Surrogate-model predictions

tetragonal stannous oxide, pair made of a gallium dopant on an oxygen site and the lithium interstitial (Ga_O–Li_i)
functional: ML-estimated HSE06
binding energy (positive if they attract) (between neutral defects): 0.86 eV

Si (silicon), interstitial niobium diffusion, neutral charge state
functional: ML-predicted r2SCAN
migration barrier: 2.1 eV

CdTe (cadmium telluride), pair made of a silver dopant on a cadmium site and a molybdenum dopant on a cadmium site (Ag_Cd–Mo_Cd)
functional: ML-estimated HSE06
binding energy (positive if they attract) (Ag_Cd(0) + Mo_Cd(+1) → Ag_Cd–Mo_Cd(+1)): 0.22 eV

4H-silicon carbide (P63mc, #186), pair made of the silicon vacancy and the manganese interstitial (V_Si–Mn_i)
functional: ML-HSE06
remark: shallow levels aren't counted
transition level above valence band (+2/+1): 0.47 eV

beta-silicon nitride, pair made of a barium dopant on a silicon site and the carbon interstitial (Ba_Si–C_i)
functional: ML-predicted HSE06
binding energy (positive if they attract) (between neutral defects): 3.32 eV

ceria (cerium(IV) oxide) (Fm-3m, #225), pair made of a gallium dopant on a cerium site and the carbon interstitial (Ga_Ce–C_i)
functional: ML-predicted HSE06
binding energy (positive if they attract) (Ga_Ce(-1) + C_i(+2) → Ga_Ce–C_i(+1)): 2.15 eV

InGaZnO4 (IGZO) (P2/m, #10), pair made of a lithium dopant on a zinc site and an antimony dopant on a zinc site (Li_Zn–Sb_Zn), ordered alloy structure
functional: ML-predicted HSE06
binding energy (positive if they attract) (Li_Zn(-1) + Sb_Zn(+3) → Li_Zn–Sb_Zn(+2)): 1.24 eV

wurtzite ZnO (P63mc), Be on Zn's site next to K on Zn's site
functional: estimated HSE06
remark: shallow levels aren't counted
transition level below conduction band (+1/0): 2.51 eV

h-boron nitride (P63/mmc, #194), pair made of a cadmium dopant on a boron site and the manganese interstitial (Cd_B–Mn_i)
functional: ML-estimated HSE06
remark: shallow levels aren't counted
transition level below conduction band (0/-1): 0.48 eV

GeO2 (germanium oxide) (P42/mnm, #136), interstitial sulfur diffusion, rutile, 2+ charge state
functional: ML-estimated HSE06
migration barrier: 1.28 eV

α-Al2O3 (R-3c), Ca on Al's site next to Fe on Al's site
functional: surrogate HSE06
remark: shallow levels aren't counted
transition level above valence band (-1/-2): 4.8 eV

monoclinic ZrO2 (P21/c), In on Zr's site next to interstitial H
functional: ML-HSE06
binding energy (positive if they attract) (between neutral defects): 4.88 eV

MgO (magnesia), pair made of a fluorine dopant on an oxygen site and the vanadium interstitial
functional: ML-HSE06
binding energy (positive if they attract) (between neutral defects): 0.77 eV

ZnTe (zinc telluride), interstitial hydrogen diffusion, 1- charge state
functional: estimated HSE06
migration barrier: 0.81 eV

GaAs (gallium(III) arsenide), pair made of a lanthanum dopant on a gallium site and the carbon interstitial (La_Ga–C_i)
functional: estimated HSE06
binding energy (positive if they attract) (La_Ga(0) + C_i(0) → La_Ga–C_i(0)): 0.43 eV

c-indium sesquioxide, pair made of a titanium dopant on an indium site and a titanium dopant on an indium site (Ti_In–Ti_In)
functional: ML-HSE06
binding energy (positive if they attract) (Ti_In(+1) + Ti_In(+1) → Ti_In–Ti_In(+2)): -0.25 eV

monoclinic hafnium dioxide, pair made of a barium dopant on a hafnium site and an iron dopant on a hafnium site (Ba_Hf–Fe_Hf)
functional: ML-predicted HSE06
remark: shallow levels aren't counted
transition level above valence band (-3/-4): 3.97 eV

α-quartz silicon dioxide, pair made of a carbon dopant on an oxygen site and the silicon vacancy (C_O–V_Si)
functional: surrogate HSE06
binding energy (positive if they attract) (C_O(-1) + v_Si(-2) → C_O–v_Si(-3)): 3.58 eV

ZnS (zinc(II) sulfide) (F-43m, #216), interstitial hafnium diffusion, zinc-blende, 3+ charge state
functional: ML-r2SCAN
migration barrier: 1.38 eV

2H-tungsten disulphide (P63/mmc, #194), pair made of an aluminum dopant on a tungsten site and the hydrogen interstitial (Al_W–H_i)
functional: ML-estimated HSE06
remark: shallow levels aren't counted
transition level below conduction band (-1/-2): 1.1 eV

hexagonal lanthanum(III) oxide (P-3m1, #164), pair made of the nickel interstitial and an oxygen self-interstitial (Ni_i–O_i)
functional: estimated HSE06
binding energy (positive if they attract) (Ni_i(+3) + O_i(0) → Ni_i–O_i(+3)): 0.23 eV

rhombohedral lanthanum aluminum oxide (R-3c, #167), pair made of a nitrogen dopant on an oxygen site and a phosphorus dopant on an oxygen site (N_O–P_O)
functional: ML-estimated HSE06
remark: shallow levels aren't counted
transition level above valence band (+6/+4): 1.01 eV

2H-tungsten diselenide, pair made of the selenium vacancy and the vanadium interstitial
functional: estimated HSE06
binding energy (positive if they attract) (v_Se(0) + vanadium_i(+2) → v_Se–vanadium_i(+2)): 0.81 eV

rutile SnO2 (P42/mnm), vacancy of O next to interstitial Be
functional: ML-predicted HSE06
binding energy (positive if they attract) (between neutral defects): 0.55 eV